Approximate values from a learned model for known or invented materials (not simulated directly)

When a sulfur atom occupying an arsenic lattice site (SAs) in CaCuAs [P6_3/mmc] is calculated with ML-hybrid DFT (HSE06) (remark: further charges may be stable), the transition level below conduction band (+1/0) is 0.02 eV.